Surrogate-model predictions

ML-predicted HSE gives a Sr<sub>Ga</sub>-F<sub>i</sub> pair in monoclinic InGaZnO<sub>4</sub> (space group P2/m) (ordered alloy) (remark: shallow levels aren't counted) a transition level ε(2+/1+) measured from the VBM of 0.03 eV. ML-HSE gives a V<sub>Si</sub>-V<sub>Si</sub> pair in zircon (ZrSiO<sub>4</sub>) (remark: shallow levels aren't counted) a transition level ε(0/1-) measured from the VBM of 2.32 eV. estimated HSE predicts that La on Hf's site next to Ta on Hf's site in HfSiO4 (space group I41/amd) (remark: shallow levels aren't counted) has a transition level ε(1+/0) measured from the VBM of 0.27 eV. estimated HSE gives Mg on Ti's site next to Si on O's site in anatase TiO2 (space group I41/amd) (remark: shallow levels aren't counted) a transition level ε(3-/4-) measured from the VBM of 3.58 eV. estimated HSE predicts that a Ba<sub>In</sub>-Li<sub>In</sub> pair in zinc-blende InP (remark: shallow levels aren't counted) has a transition level ε(2-/3-) measured from the VBM of 1.11 eV. ML-HSE gives an Y<sub>Ge</sub>-Cr<sub>i</sub> pair in alpha-quartz GeO<sub>2</sub> (space group P3<sub>1</sub>21) (remark: shallow levels aren't counted) a transition level ε(2+/1+) measured from the VBM of 0.56 eV. estimated HSE gives a Ga<sub>W</sub>-Si<sub>W</sub> pair in 2H-WSe<sub>2</sub> (remark: shallow levels aren't counted) a transition level ε(0/1-) measured from the VBM of 0.28 eV. surrogate HSE predicts that Ta on Hf's site next to interstitial Ni in monoclinic HfO2 (space group P21/c) (remark: shallow levels aren't counted) has a transition level ε(2+/1+) measured from the VBM of 2.91 eV. ML-HSE predicts that a La<sub>B</sub>-Cu<sub>i</sub> pair in cubic BN (space group F-43m) (remark: shallow levels aren't counted) has a transition level ε(1+/0) measured from the VBM of 4.69 eV. ML-predicted HSE predicts that a V<sub>Ge</sub>-Co<sub>i</sub> pair in diamond-cubic Ge (space group Fd-3m) (remark: shallow levels aren't counted) has a transition level ε(2-/3-) measured from the VBM of 0.61 eV. ML-predicted HSE gives a Cd<sub>Mg</sub>-Ti<sub>Mg</sub> pair in B1 MgO (remark: shallow levels aren't counted) a transition level ε(2+/1+) measured from the VBM of 3.1 eV. surrogate HSE gives an Ag<sub>C</sub>-Cu<sub>i</sub> pair in 3C-SiC (remark: shallow levels aren't counted) a transition level ε(1-/2-) measured from the VBM of 1.65 eV.